compound; space group; system; method; remark; result
MgPd5Bi; P4/mmm; -; ML-DFT-r2SCAN; -; formation energy -0.38 eV/atom
ThCd2; P6_3/mmc; -; ML-DFT-r2SCAN; -; shear modulus of elasticity 34.7 GPa
CuZn(110) on a ZrO2-terminated BaZrO3(001) substrate; -; -; ML-r²SCAN+rVV10; this method failed a lab check; work of separation W_sep 0.97 J m-2
Rh(111) on B2O3(01−11) (trigonal boria structure); -; -; ML-r²SCAN+rVV10 with HSE06 band edges; -; electron barrier height 3.61 eV
Ba2HfO4; I4/mmm; F-on-O substitution; ML-DFT-HSE06; further charges may be stable; trap level Et − Ev (0/+1) 4.92 eV
non-crystalline Si-Ca-O-N (cation ratio Si:Ca = 74:26, N/(N+O) = 0.18); -; -; ML-DFT-r2SCAN; a learned potential made the glass; εs 7.29
double perovskite strontium yttrium ruthenate; -; at a temperature of 300 K; ML-r²SCAN+U; -; κL (isotopically pure) 3.3 W/(m·K)
LaSc0.25Ga0.75O3/Ag0.5Na0.5TaO3 heterojunction grown on SrTiO3(001); -; -; an ML model of a dielectric-dependent hybrid+SOC; this method failed a lab check; conduction-band edge of Na0.5Ag0.5TaO3 above that of LaGa0.75Sc0.25O3 -2.56 eV